tetragonal Li4Si4P11 (#88) by ML-DFT (r2SCAN) → minimum lattice thermal conductivity 1.01 W/(m K)
tetragonal Bi2Ni2HfO4S2 (#139) by ML-DFT (r2SCAN) (remark: probably metallic, and in good metals electrons carry most of the heat) → minimum lattice thermal conductivity 0.88 W/(m K)
monoclinic C4H10CaN2O10 (#15) by ML-r2SCAN+rVV10 → minimum lattice thermal conductivity 1.18 W/(m K)
monoclinic NiV2O6 (nickel(II) metavanadate) (#12) by ML-r2SCAN+U → minimum lattice thermal conductivity 1.37 W/(m K)
orthorhombic Ba2AlCo (#38) by ML-DFT (r2SCAN) (remark: probably metallic, and in good metals electrons carry most of the heat) → minimum lattice thermal conductivity 0.267 W/(m K)
cubic Sr2MgTeO6 (#225) by ML-DFT (r2SCAN) → minimum lattice thermal conductivity 1.52 W/(m K)
hexagonal NaLaAs (#187) by ML-r2SCAN+rVV10 → minimum lattice thermal conductivity 0.525 W/(m K)
tetragonal ScRh2GaGe (#139) by ML-DFT (r2SCAN) (remark: probably metallic, and in good metals electrons carry most of the heat) → minimum lattice thermal conductivity 0.94 W/(m K)
Al2Cu21Pd15Pt21 (C2/m) by ML-DFT (r2SCAN) (remark: probably metallic, and in good metals electrons carry most of the heat) → minimum lattice thermal conductivity 0.84 W/(m K)
Na6Hf8Ti4O27 (C2) by ML-DFT (r2SCAN) → minimum lattice thermal conductivity 1.16 W/(m K)
rhombohedral Zn18NiPt5Rh10Au2 (#160) by ML-r2SCAN+rVV10 (remark: probably metallic, and in good metals electrons carry most of the heat) → minimum lattice thermal conductivity 0.89 W/(m K)
SrGeCl6 (Fm-3m) by ML-DFT (r2SCAN) → minimum lattice thermal conductivity 0.466 W/(m K)